compound & symmetry & system & functional & remark & result \\
\hline
BaCoGa2Al & I-4m2, no. 119 & - & ML-r2SCAN & - & bulk modulus B 55 GPa \\
Cd3ZnS4 & P-43m & S vacancy & ML-r2SCAN with HSE06 band edges & further charges may be stable & transition level ε(+/0) measured from the VBM 1.4 eV \\
In0.0625Al0.6875Ga0.25N/Al0.8125In0.1875N heterojunction on GaN(0001) & - & - & ML-HSE06 + spin-orbit coupling & this method failed a lab check & band offset CBM(In0.1875Al0.8125N) − CBM(In0.0625Al0.6875Ga0.25N) -0.3 eV \\
Sr2Nd2O5 & Fdd2, no. 43 & - & ML-HSE06 & 4f levels left out & predicted E_g 4.8 eV \\
amorphous 38.9Al2O3–47.3SiO2–13.7B2O3 (mol%) & - & - & ML-r2SCAN+rVV10 & a learned potential made the glass & energy of formation ΔE_f -3.0 eV per atom \\
Sc2PbN2 & Immm, no. 71 & - & ML-r2SCAN+rVV10 & - & bulk modulus B 105 GPa \\
Cd2MgO3 & P-3m1, no. 164 & oxygen self-interstitial (O_i) & ML-r2SCAN with HSE06 band edges & further charges may be stable & transition level ε(+/0) measured from the VBM 0.8 eV \\
GaAl3Sb4 & P-43m, no. 215 & nitrogen on the aluminum site (N_Al) & ML-HSE06 & further charges may be stable & transition level ε(+/0) measured from the VBM 0.4 eV \\
MgSc on amorphous HfSiO4 with 2 O/nm² between them & - & - & ML-r2SCAN & a learned potential made the glass; this method failed a lab check & EWF 3.7 eV \\
Li2H3Pd6Pb & P-6, no. 174 & - & ML-r2SCAN & - & modulus of rigidity 36 GPa \\
Li2PuN2 & P-3m1, no. 164 & (0001)-oriented surface & ML-r2SCAN & - & VBM depth below vacuum 2.1 eV \\
bismuth indate & P1, no. 1 & - & ML-r2SCAN & - & static dielectric constant κ 28 \\
C10H16N2O4 & R-3, no. 148 & - & ML-r2SCAN+rVV10 & - & electron band mass 6 m_0 \\
Dy3I6Cl2F & C2/c, no. 15 & - & ML-HSE06 & 4f levels left out & predicted E_g 3.7 eV \\
Ba2P & Cmce, no. 64 & - & ML-r2SCAN+rVV10 & - & ΔH_f -1.0 eV per atom \\
monolayer SnO/IrO2(110) & - & - & ML-r2SCAN+rVV10 with HSE06 band edges & this method failed a lab check & electron Schottky barrier 2.2 eV \\